Estimated by a model fitted to DFT

We ran ML-HSE06 on a complex of substitutional As on the N sublattice and a N vacancy in β-Si3N4 (P63/m) and found that its binding energy at E_F = mid-gap is 1.34 eV.
When Ti on the W sublattice next to a single S interstitial in 2H-WS2 (P63/mmc) is calculated with estimated HSE06, the E_B (neutral) is 0.71 eV.
We ran ML-HSE06 on the B_Hf-Ca_Hf pair in monoclinic HfO2 and found that its energy released by the reaction B_Hf(-1) + Ca_Hf(0) → B_Hf–Ca_Hf(-1) is 1.63 eV.
We ran surrogate HSE06 on Mg on Si's site next to Se on C's site in 4H-SiC and found that its binding energy evaluated at the conduction band's bottom is 1.45 eV.
We ran ML-predicted HSE06 on Zn on the Ti sublattice immediately neighbouring the N interstitial in anatase TiO2 and found that its fixed-charge binding energy (q = +4) is 1.22 eV.
When a complex of a Be atom occupying a Ga site and an extra, interstitial Fe atom in monoclinic Ga2O3 is calculated with ML-predicted HSE06, the pair binding energy (Be_Ga(-1) + Fe_i(+1) → Be_Ga–Fe_i(0)) is 0.97 eV.
When F on N's site next to interstitial N in cubic BN is calculated with surrogate HSE06, the fixed-charge binding energy for F_N(+2) + N_i(-1) → F_N–N_i(+1) is 4.92 eV.
When a vacancy of O next to interstitial C in rutile SnO2 is calculated with surrogate HSE06, the reaction energy gain for v_O(+1) + C_i(0) → v_O–C_i(+1) is 1.76 eV.
We ran surrogate HSE06 on a complex of yttrium at a hafnium site and a zinc atom occupying a hafnium site in HfZrO4 (Pc) (an ordered alloy) and found that its reaction energy gain for Y_Hf(0) + Zn_Hf(+1) → Y_Hf–Zn_Hf(+1) is 0.88 eV.
When an extra, interstitial Na atom beside P replacing a S atom in zinc-blende ZnS (F-43m) is calculated with ML-estimated HSE06, the association energy for P_S(0) + Na_i(+1) → P_S–Na_i(+1) is 0.23 eV.
When the B_Ge substitutional defect as a nearest neighbour of the I-on-Ge substitution in SiGe, ordered as zinc blende (the real alloy is random) is calculated with surrogate HSE06, the energy released by the reaction B_Ge(-1) + I_Ge(+1) → B_Ge–I_Ge(0) is 0.45 eV.
When the B-on-C substitution directly beside the H_i defect in C (Fd-3m) is calculated with ML-HSE06, the binding energy (positive if they attract) (Fermi level at the conduction band's bottom) is -1.33 eV.
When the nearest-neighbour configuration of an extra Cu atom between lattice sites and a vacancy left by a missing Si atom in orthorhombic Si2N2O is calculated with estimated HSE06, the binding energy (positive if they attract) (v_Si(0) + Cu_i(+1) → v_Si–Cu_i(+1)) is 2.5 eV.
We ran ML-predicted HSE06 on the nearest-neighbour pair of the C_i defect and S substituting for N in wurtzite GaN (P63mc) and found that its binding energy (Fermi level at the conduction band's bottom) is 0.58 eV.
When the 1NN complex of a single Cl atom replacing Si with S on the Si sublattice in c-Si is calculated with ML-predicted HSE06, the binding energy of the complex formed via Cl_Si(+1) + S_Si(+1) → Cl_Si–S_Si(+2) is 2.41 eV.
When the In_Ca-Cr_i pair in fluorite CaF2 is calculated with ML-estimated HSE06, the binding energy (positive if they attract) (Fermi level at mid-gap) is -0.2 eV.
We ran ML-HSE06 on Be substituting for Al paired with a S_O substitution in theta-Al2O3 and found that its binding energy with pair and constituents neutral is 1.75 eV.
We ran estimated HSE06 on the first-neighbour pair formed by Sr on the Si sublattice and the La_Hf substitutional defect in hafnon, HfSiO4 and found that its pair binding energy (La_Hf(-1) + Sr_Si(+1) → La_Hf–Sr_Si(0)) is 0.63 eV.
We ran surrogate HSE06 on K on Ga's site next to interstitial Cu in zinc-blende GaSb and found that its binding energy when E_F lies at the valence band's top is 0.36 eV.
When a complex of a P_Mg substitution and substitutional Ti on the Mg sublattice in rock-salt MgO is calculated with surrogate HSE06, the binding energy (positive if they attract) (between neutral defects) is 1.17 eV.
We ran ML-HSE06 on the Hf_In-V_O complex in bixbyite In2O3 and found that its binding energy (positive if they attract) (between neutral defects) is -0.56 eV.
We ran estimated HSE06 on the Be-on-Ga substitution with substitutional Si on the P site as its nearest neighbour in cubic GaP and found that its binding energy (positive if they attract) (Be_Ga(-1) + Si_P(-1) + h⁺ → Be_Ga–Si_P(-1)) is 0.02 eV.
We ran ML-estimated HSE06 on a complex of Re at a site normally held by Sn and Zn occupying one Sn site at nearest-neighbour separation in litharge-type SnO and found that its complex binding energy for total charge +1 is 1.34 eV.
We ran surrogate HSE06 on an O atom at an interstitial site beside Sc replacing an Y atom in cubic Y2O3 (Ia-3) and found that its binding energy associated with Sc_Y(0) + O_i(-2) → Sc_Y–O_i(-2) is 0.08 eV.
When Mn on La's site next to S on O's site in hexagonal La2O3 (P-3m1) is calculated with ML-estimated HSE06, the defect-pair binding energy for Mn_La(+2) + S_O(+6) → Mn_La–S_O(+8) is 0.36 eV.
When zinc at a gallium site beside scandium at a zinc site in InGaZnO4 (P2/m) (an ordered alloy) is calculated with ML-estimated HSE06, the binding energy (Fermi level at the conduction band's bottom) is 0.43 eV.
When Lu on In's site next to Sn on In's site in zinc-blende InP is calculated with surrogate HSE06, the binding energy (positive if they attract) (Fermi level at the conduction band's bottom) is -0.01 eV.
When the Fe_Zn-Cu_i pair in wurtzite ZnO is calculated with ML-HSE06, the binding energy (positive if they attract) (between neutral defects) is 0.3 eV.
When the Se_As-Cr_i pair in zinc-blende GaAs is calculated with ML-HSE06, the binding energy when E_F lies at the conduction band's bottom is 0.22 eV.
We ran ML-HSE06 on the Cu interstitial and the Ba_Sc substitutional defect on neighbouring sites in cubic Sc2O3 (Ia-3) and found that its binding energy associated with Ba_Sc(-1) + Cu_i(+1) → Ba_Sc–Cu_i(0) is 0.43 eV.
We ran ML-estimated HSE06 on a Nb_Al substitution next to an O atom occupying a N site in wurtzite AlN and found that its charge-neutral pair binding energy is 1.32 eV.
When F on O's site next to Li on Si's site in α-quartz SiO2 is calculated with ML-HSE06, the neutral binding energy is 6.73 eV.